Surrogate-model predictions

Q: What does ML-predicted HSE06 give for an extra, interstitial H atom paired with an extra, interstitial N atom in alpha-quartz SiO2 (P3221)?
A: The energy released by the reaction H_i(+1) + N_i(0) → H_i–N_i(+1) is 1.15 eV.

Q: What does estimated HSE06 give for W replacing a B atom beside substitutional Mg on the B sublattice in bulk hexagonal BN?
A: The association energy for Mg_B(-1) + W_B(-1) → Mg_B–W_B(-2) is 0.15 eV.

Task: estimate the ML-estimated HSE06 result for Pd on the C site next to an extra, interstitial K atom in cubic diamond (C).
Answer: binding energy (positive if they attract) (Pd_C(-1) + K_i(+1) → Pd_C–K_i(0)) 2.13 eV

Task: estimate the ML-predicted HSE06 result for a complex of a Ca_Ti substitution and interstitial Cr in anatase TiO2 (remark: shallow levels aren't counted).
Answer: CBM-referenced depth of ε(+1/0) 1.28 eV